Machine-learning estimates, not calculations

Calculations on a film of Cu (001) on MoO2 (100) with ML-estimated r²SCAN+rVV10 (remark: this method has passed no lab check, and failed one on pairs that react) yield a reversible work per unit area to separate the interface into two free surfaces of 1.6 J m⁻².
Calculations on a film of Au (001) on Al-terminated Ti3AlC2 (0001) with ML-estimated r²SCAN+rVV10 (remark: this method has passed no lab check, and failed one on pairs that react) yield a reversible work per unit area to separate the interface into two free surfaces of 3.2 J m⁻².
With ML-estimated r²SCAN+rVV10, we obtain for rhombohedral Y2C (0001) covered by face-centered cubic Rh (100) a work per unit area to separate the interface into two free surfaces of 4.2 J m⁻².
Calculations on Ce(111) on TiSi-ended Ti5Si3(10−11) (Mn5Si3 structure) with ML-estimated r²SCAN+rVV10 (remark: this method has passed no lab check, and failed one on pairs that react) yield a reversible work per unit area to separate the interface into two free surfaces of 2.8 J m⁻².
Calculations on orthorhombic Ti3B4 (001) covered by cubic ZrIr3 (110) with ML-estimated r²SCAN+rVV10 yield a work per unit area to separate the interface into two free surfaces of 5.2 J m⁻².
Calculations on cubic antiperovskite Sr3BiN (110) covered by 3C-Ag (111) with ML-estimated r²SCAN+rVV10 (remark: this method failed a lab check: work of separation) yield a work per unit area to separate the interface into two free surfaces of 0.8 J m⁻².
With ML-estimated r²SCAN+rVV10, we obtain for Im-3m Ta(100) on Cmc21 ZrGeTe4(010) (remark: this method failed a lab check: work of separation) a work per unit area to separate the interface into two free surfaces of 2.5 J m⁻².
With ML-estimated r²SCAN+rVV10, we obtain for In(101) on Al-ended Nb2AlC(0001) (211 MAX structure) (remark: this method has passed no lab check, and failed one on pairs that react) a reversible work per unit area to separate the interface into two free surfaces of 1.8 J m⁻².
With ML-estimated r²SCAN+rVV10, we obtain for rutile-type RuO2 (100) covered by tetragonal Hf5Te4 (110) a work per unit area to separate the interface into two free surfaces of 2.5 J m⁻².
With ML-estimated r²SCAN+rVV10, we obtain for a film of Rh (001) on ZrC (001) (remark: this method has passed no lab check, and failed one on pairs that react) a reversible work per unit area to separate the interface into two free surfaces of 3.7 J m⁻².
With ML-estimated r²SCAN+rVV10, we obtain for cubic CaS (100) covered by orthorhombic PtGe2 (110) (remark: this method failed a lab check: work of separation) a work per unit area to separate the interface into two free surfaces of 0.5 J m⁻².
Calculations on cubic VN (100) covered by cubic LaSe (100) with ML-estimated r²SCAN+rVV10 yield a work per unit area to separate the interface into two free surfaces of 1.4 J m⁻².